Approximate values from a learned model

Calculations on amorphous Mg0.8Al0.2O1.1 on 4H-SiC with ML-r2SCAN with hybrid band edges (remark: a learned potential made the glass; this method failed a lab check) yield a conduction band offset (Mg0.8Al0.2O1.1 relative to 4H-SiC) of 0.13 eV.
With ML-r2SCAN+rVV10, we obtain for a dilute Ge solute in Sb [R-3m] a heat of solution with respect to the pure elemental solute of 0.27 eV.
With ML-r2SCAN+rVV10, we obtain for C7H12Cl3CuBiO [P-1] a ΔEf of -0.32 eV atom⁻¹.
Calculations on a S monovacancy in Ba2Cu2US5 [C2/m] (at the defect's most favorable μ limit) with ML-r2SCAN+rVV10 with HSE06 band edges (remark: further charges may be stable) yield a formation energy with the Fermi level at midgap of 2.01 eV.
Calculations on AuIn2 in contact with Si(111) with ML-r2SCAN with HSE06 band edges (remark: this method failed a lab check) yield an electron Schottky barrier of 0.75 eV.
With ML-r2SCAN+D3, we obtain for glassy Ga31Se6S63 (remark: a learned potential made the glass) a ΔE_form of -0.50 eV atom⁻¹.
Calculations on a S monovacancy in Al2Co2Ni4S15 [Pnnm] with ML-DD-RSH-CAM (remark: further charges may be stable) yield a (+1/0) donor level above the valence band of 0.56 eV.
With ML-DD-RSH-CAM, we obtain for N replacing Te in Cu2MgSiTeSe3 [Cm] (remark: further charges may be stable) a (0/-1) acceptor level above the valence band of 0.19 eV.
Calculations on Ba3In6Te4S8 [Cccm] with ML-r2SCAN+rVV10 yield a CBM effective mass of 0.39 m₀.
With ML-RPBE, we obtain for the (100) surface of Bi3Ga5O12 [Ia-3d] an O adsorption energy (RPBE) of 2.50 eV.
With ML-r2SCAN+rVV10, we obtain for a β-PbF2(110)/fcc Cu(111) junction (remark: this method failed a lab check) a W_sep of 0.78 J/m².
Calculations on ML PbI2 in contact with HfTe2 with ML-r2SCAN+rVV10 with HSE06 band edges (remark: this method failed a lab check) yield an electron Schottky barrier of 0.64 eV.
With ML-r2SCAN+rVV10 with HSE06 band edges, we obtain for the trigonal BaZnO2(0001)/cubic InSb(111)A heterointerface a VBO (BaZnO2 relative to InSb) of -2.38 eV.
Calculations on N replacing Te in ZrGeTe4 [Cmc2_1] with ML-r2SCAN+rVV10 with HSE06 band edges (remark: further charges may be stable) yield a (0/-1) acceptor level above the valence band of 0.04 eV.
With ML-r2SCAN+rVV10, we obtain for amorphous Ti48Te40Se12 (remark: a learned potential made the glass) a dens. of 5.22 g/cc.
Calculations on migration of the Br interstitial in Ba2Mn2OSe2Br2 [I4/mmm] (ion charge: -1, path: the easiest) with ML-r2SCAN on a learned potential's paths yield a migration barrier of 0.23 eV.
With ML-r2SCAN+rVV10, we obtain for Na13Cd3 [Amm2] a predicted band-gap energy of 0.00 eV.
With an ML model of the study of adsorption in HSE06 (starting from r2SCAN's structures), we obtain for the (0001) surface of Ca2Pd4GeSi [P-3m1] a HSE06-calculated sulfur adsorption energy ΔE_S of -2.16 eV.
With ML-r2SCAN+rVV10, we obtain for a fcc Cu(100)/trigonal La2O3(0001) junction (remark: this method failed a lab check) a W_sep of 1.05 J/m².
Calculations on BeCdGe2P4 [I-4] with ML-r²SCAN (remark: without LO-TO splitting) yield a highest Γ-point phonon frequency of 513 1/cm.
With ML-r2SCAN with HSE06's shift, we obtain for glassy (HfO2)0.645(Al2O3)0.232(La2O3)0.058(ZrO2)0.065 (remark: a learned potential made the glass; this method failed a lab check) a predicted band gap energy by the Tauc method of 5.64 eV.
With ML-r²SCAN, we obtain for the (001) facet of LaZn2Bi2 [I4/mmm] a work function φ of 4.02 eV.
With ML-r²SCAN, we obtain for the (105) facet of Lu2Ru [I4/mmm] a specific surface energy of 1.33 J/m².
With ML-r2SCAN+U, we obtain for Ca2Cr2O7 [P-1] a B0 of 80 GPa.
Calculations on ScCu in contact with InP(100) with ML-r²SCAN yield an interfacial energy σ of -1.32 J/m².
With ML-r²SCAN, we obtain for RbNaTeF6 [P312] a mh* of 17.1 m₀.
With an ML model of the study of adsorption in HSE06 (starting from r2SCAN's structures), we obtain for the (100) surface of Mg2Ni4C [Fd-3m] a HSE06 adsorption energy of CO of -2.04 eV.
With ML-r²SCAN, we obtain for the (101) facet of Y4PtPSe2 [P2/m] a work function φ of 3.24 eV.
Calculations on NiZn in contact with 3C-SiC(100) with ML-r2SCAN with HSE06 band edges (remark: this method failed a lab check) yield an electron Schottky barrier of 0.64 eV.
With ML-r2SCAN+rVV10 with HSE06 band edges, we obtain for P63/mmc Mg(0001) on P-4m2 AlInAs2(112) [zincblende (110)], fit 3 (remark: this method failed a lab check) an electron Schottky barrier of 0.48 eV.
With ML-B3LYP, we obtain for RbBe2B2O4(BO3) [Pmn2_1] a ΔEf of -2.71 eV atom⁻¹.
With ML-r²SCAN, we obtain for HfPd3 in contact with c-BN(001) an interfacial energy σ of 4.39 J/m².